Surrogate-model predictions

surrogate r2SCAN+rVV10 predicts that Pm-3m ThRh3(111) on Pm-3m SrMg(100) has an interface separation energy of 2.7 J/m². surrogate r2SCAN+rVV10 predicts that P-6m2 NbN(10-12) on P-6m2 WN(10-10) has an interface separation energy of 3.7 J/m². surrogate r2SCAN+rVV10 predicts that the P6₃/mmc Ru (101̄1)/I4/mmm Ba₂ZrS₄ (001) interface (remark: this method failed a lab check: work of separation) has an interface separation energy of 2 J/m². surrogate r2SCAN+rVV10 gives the Pm3̄m RuAl (111)/R3̄m TlBiS₂ (101̄1) interface (remark: this method failed a lab check: work of separation) an interface separation energy of 2.3 J/m². surrogate r2SCAN+rVV10 predicts that the P6₃/mmc NbSe₂ (0001)/P2₁/c Bi₂O₃ (010) interface (remark: this method failed a lab check: work of separation) has an interface separation energy of 0.3 J/m². surrogate r2SCAN+rVV10 gives the P6̄m2 MoP (101̄0)/F4̄3m SiC (100) interface (remark: this method failed a lab check: work of separation) an interface separation energy of 3.3 J/m². surrogate r2SCAN+rVV10 predicts that P-62m Pd2Si(10-10) on Pm-3m Ni3Si(110) has an interface separation energy of 4.2 J/m². surrogate r2SCAN+rVV10 gives Pm-3m TbHg(100) on C2/c GdNbO4(010) (remark: this method failed a lab check: work of separation) an interface separation energy of 1.9 J/m². surrogate r2SCAN+rVV10 predicts that the Fd3̄m SrPd₂ (100)/Pnma FeB (210) interface has an interface separation energy of 2.5 J/m². surrogate r2SCAN+rVV10 gives Fm-3m ZrC(100) on I4/mmm NbGa3(101) an interface separation energy of 2.3 J/m². surrogate r2SCAN+rVV10 predicts that Imm2 SrSi6N8(010) on R-3c AlF3(01-12) has an interface separation energy of 1.6 J/m². surrogate r2SCAN+rVV10 predicts that the I4/mmm WSi₂ (110)/Pnma MoO₃ (100) interface (remark: this method failed a lab check: work of separation) has an interface separation energy of 1.7 J/m². surrogate r2SCAN+rVV10 gives the F4̄3m BP (100)/Fm3̄m LiBr (100) interface an interface separation energy of 0.4 J/m². surrogate r2SCAN+rVV10 gives the Fm3̄m Ca (100)/P3̄m1 SrMg₂Sb₂ (0001) interface (remark: this method failed a lab check: work of separation) an interface separation energy of 1 J/m². surrogate r2SCAN+rVV10 gives P4/mmm MnAl(001) on C2/c Y2MoO6(100) (remark: this method failed a lab check: work of separation) an interface separation energy of 2.1 J/m². surrogate r2SCAN+rVV10 gives the Fm3̄m CeO₂ (110)/P3₁21 BeF₂ (011̄1) interface an interface separation energy of 1 J/m².